# Neural-network predictions for known or invented materials

A neutral F vacancy in InSnF5 (P21) (F-rich) was studied in ML-r2SCAN, where its defect formation energy without geometry optimisation equals 5.12 eV. A neutral technetium-site vacancy (V(Tc)) in Na2TcPb (P3m1) (Tc-rich) was studied in ML-r2SCAN, where its defect formation energy without geometry optimisation equals 1.21 eV. Within ML-r2SCAN, a neutral oxygen-site vacancy (V(O)) in CsAlO2 (P6_3/mmc) (O-rich) is found to have a defect formation energy without geometry optimisation of 6.9 eV. A neutral magnesium-site vacancy (V(Mg)) in MgGeAs2 (I-42d) (Mg-rich) was studied in ML-r2SCAN, where its defect formation energy without geometry optimisation equals 3.72 eV. A neutral tellurium-site vacancy (V(Te)) in CaCdTe2 (R3m) (Te-rich) was studied in ML-r2SCAN+rVV10, where its defect formation energy without geometry optimisation equals 3.78 eV. A neutral As vacancy in As2Se3 (P1) (As-rich) was studied in ML-r2SCAN+rVV10, where its defect formation energy without geometry optimisation equals 2.64 eV. A neutral copper-site vacancy (V(Cu)) in Ba4La2Cu6O13 (Fmmm) (Cu-rich) was studied in ML-r2SCAN, where its defect formation energy without geometry optimisation equals 2.88 eV. A neutral Co vacancy in Co3SnC (Pm-3m) (Co-rich) was studied in ML-r2SCAN, where its defect formation energy without geometry optimisation equals 0.81 eV. Within ML-r2SCAN, a neutral barium-site vacancy (V(Ba)) in BaSrYBiO6 (F-43m) (Ba-rich) is found to have a defect formation energy without geometry optimisation of 11.1 eV. A neutral manganese-site vacancy (V(Mn)) in Sr2MnTe3 (Pnma) (Mn-rich) was studied in ML-r2SCAN+rVV10, where its defect formation energy without geometry optimisation equals 2.49 eV. A neutral boron-site vacancy (V(B)) in Ir8Zn5B4 (Cmmm) (B-rich) was studied in ML-r2SCAN, where its defect formation energy without geometry optimisation equals 1.06 eV. A neutral aluminum-site vacancy (V(Al)) in Al2Ga4SbTe2As3 (Pm) (Al-rich) was studied in ML-r2SCAN+rVV10, where its defect formation energy without geometry optimisation equals 3.27 eV. Within ML-r2SCAN, a neutral calcium-site vacancy (V(Ca)) in CaNi2P2C (I4/mmm) (Ca-rich) is found to have a defect formation energy without geometry optimisation of 3.59 eV. A neutral phosphorus-site vacancy (V(P)) in LaCoP (Pnma) (P-rich) was studied in ML-r2SCAN, where its defect formation energy without geometry optimisation equals 4.30 eV. A neutral In vacancy in Cu2ZnIn2Al5 (Cm) (In-rich) was studied in ML-r2SCAN, where its defect formation energy without geometry optimisation equals 1.01 eV. Within ML-r2SCAN, a neutral gallium-site vacancy (V(Ga)) in La9GaSe11 (P6_3/mmc) (Ga-rich) is found to have a defect formation energy without geometry optimisation of 0.70 eV.